Machine-learning estimates, not calculations

Task: estimate the estimated HSE06 result for the C_Zn substitutional defect adjacent to the Fe interstitial in wurtzite ZnO [P63mc].
Answer: binding energy of the complex formed via C_Zn(0) + Fe_i(0) → C_Zn–Fe_i(0) 1.98 eV

Q: What does surrogate HSE06 give for substitutional Ti on the Hf sublattice next to interstitial Co in monoclinic HfO2 (remark: shallow levels aren't counted)?
A: The transition level above valence band (+1/0) is 3.42 eV.

Task: estimate the ML-HSE06 result for In at a Zr site paired with K substituting for Zr in monoclinic ZrO2 [P21/c].
Answer: pair binding energy at total charge +1 0.74 eV

Q: What does ML-HSE06 give for a nearest-neighbor pair of an extra, interstitial Na atom and substitutional Y on the Al sublattice in 2H-AlN?
A: The binding energy (positive if they attract) (Y_Al(0) + Na_i(+1) → Y_Al–Na_i(+1)) is 0.19 eV.

Task: estimate the ML-HSE06 result for the nearest-neighbour pair of Na occupying one Zr site and interstitial Cu in Hf0.5Zr0.5O2 in hafnia's polar orthorhombic form, with Hf and Zr in alternate (001) planes.
Answer: binding energy of the +1 complex 1 eV

Q: What does estimated HSE06 hybrid DFT give for the complex formed by zinc at a substitutional site and a vanadium interstitial in Si (remark: shallow levels aren't counted)?
A: The transition level above valence band (+1/0) is 0.44 eV.

Task: estimate the surrogate HSE06 result for fluorine hopping via vacancies in SiC [P63mc] (4H, on Si's site, paired with a vacancy of Si, charge 0).
Answer: activation energy for migration 6.41 eV

Q: What does estimated HSE06 give for Na at a Ga site paired with a Sn_Ga substitution in wurtzite GaN?
A: The binding energy (positive if they attract) (Na_Ga(0) + Sn_Ga(+1) → Na_Ga–Sn_Ga(+1)) is 0.26 eV.

Q: What does estimated HSE06 give for Na on Ga's site next to a vacancy of O in monoclinic Ga2O3 (remark: shallow levels aren't counted)?
A: The position of the +2/+1 level above the VBM is 0.5 eV.

Q: What does surrogate HSE06 give for Fe at a site normally held by In and As on the In sublattice on neighbouring sites in zinc-blende InP?
A: The complex binding energy with E_F at the conduction band's bottom is 0.07 eV.

Task: estimate the estimated HSE06 result for a complex of substitutional bismuth on the germanium sublattice and an oxygen atom at an interstitial site in diamond-cubic Ge.
Answer: binding energy (positive if they attract) (Fermi level at the conduction band's bottom) 0.01 eV

Q: What does ML-predicted HSE06 give for substitutional F on the O sublattice next to Sc substituting for Al in sapphire (Al2O3)?
A: The charge-conserving binding energy for F_O(-1) + Sc_Al(0) → F_O–Sc_Al(-1) is 1.28 eV.

Task: estimate the estimated HSE06 result for diffusing Ru interstitials in charge state 0 in BN [F-43m] (zinc-blende).
Answer: activation energy for migration 1.63 eV

Q: What does surrogate HSE06 give for the Te_S-Cl_i pair in bulk 2H-MoS2 (remark: shallow levels aren't counted)?
A: The ε(+1/0) − E_V is 0.87 eV.

Task: estimate the estimated HSE06 result for a silicon atom occupying a titanium site next to a cobalt interstitial in anatase TiO2 (remark: shallow levels aren't counted).
Answer: position of the +2/+1 level above the VBM 2.85 eV

Task: estimate the ML-HSE06 result for the Fe_Zr-Ge_Zr pair in zircon (ZrSiO4).
Answer: pair binding energy for a Fermi level at mid-gap 0.05 eV

Task: estimate the ML-HSE06 result for B on Al's site next to Cl on O's site in rhombohedral LaAlO3 (remark: shallow levels aren't counted).
Answer: transition level above valence band (+3/+2) 0.19 eV

Q: What does ML-r2SCAN give for I_i^-1 in Sc2O3 (bixbyite)?
A: The activation energy for migration is 1.71 eV.

Task: estimate the ML-estimated HSE06 result for the H_i defect paired with a single Se atom replacing O at nearest-neighbour distance in alpha-quartz GeO2 [P3121].
Answer: fixed-charge binding energy (q = +1) 0.22 eV

Q: What does ML-estimated r2SCAN give for the -3 state of Ga on In moving with a neighbouring V_In in bixbyite In2O3?
A: The migration enthalpy is 2.09 eV.